Rough figures, taken from calculations and perturbed at random.

Turning to a defect pair of a H interstitial and Al on the Zn site in InGaZnO4 (IGZO) (P2/m, alloy in an ordered configuration), the approximate HSE06 binding energy (positive if they attract) (Al_Zn(+1) + H_i(+1) → Al_Zn–H_i(+2)) amounts to -0.35 eV.
System: a defect pair of a Ni interstitial and a substitutional Bi atom in Si (silicon); functional: approximate HSE06; binding energy (positive if they attract) (between neutral defects): about -0.3 eV.
Next is a defect pair of the O vacancy and Mg on the Zn site in ZnO (zinc oxide), where approximate HSE06 puts the transition level below conduction band (+2/0) at 0.91 eV.
Based on approximate r2SCAN with HSE06 band edges, the hole barrier for Ni2Si in contact with Ga2AsSb(001) (remark: this method failed a lab check: a barrier's change between two contacts on one III–V crystal; this method failed a lab check: a barrier's change between two nitrides or other such compounds on Si or Ge) is estimated at about 0.55 eV.
With approximate HSE06, the migration barrier (in all three dimensions) for Ga interstitial migration in InP (indium phosphide) (3+ charge state) is 1.6 eV.
The approximate HSE06 value of the segregation energy (from the interior of Ge) for an interfacial P_Ge or P_Si defect in the Ge/Si(111) heterostructure (1.95×10¹⁴ cm⁻²) is about -0.3 eV.
As for a-Ti0.50Si0.50/Si (contact sample 17, dopant: B_Si, plane 5, site 1, NN: 4 Si), the shift of the electron barrier with approximate r2SCAN (VASP, relaxed) comes out at about 0.79 eV.
Question: For CaI2 on CH (remark: this method failed a lab check: barrier for holes), what is the hole barrier from the lower sheet into the upper in approximate r2SCAN+rVV10 with HSE06 band edges? Answer: about 1.74 eV.
For a defect pair of the N vacancy and Li on the Ga site in GaN (gallium nitride), approximate HSE06 gives the binding energy (positive if they attract) (Fermi level at the valence band's top) as 1.76 eV.
For the binding energy (positive if they attract) (between neutral defects) for Se on S's site next to Ti on Mo's site in 2H-MoS2 (P63/mmc), the approximate HSE06 value is -0.13 eV.
Method: approximate HSE06; property: transition level above valence band (-1/-2); structure: a defect pair of the B vacancy and C on the N site in h-boron nitride (P6_3/mmc) (remark: C_N–v_B can rearrange into a lower defect); value: about 3.4 eV.
[approximate r2SCAN] The segregation energy at the deepest site for a solid solution of bromine in iridium at a temperature of 400 K is about -2.2 eV.
The approximate r2SCAN data give the segregation energy (from the interior of GaAs) for Ge in place of Ga or In at the interface of In0.5Ga0.5P on GaAs(001) (1.56×10¹⁴ per cm²) as about 0.0 eV.
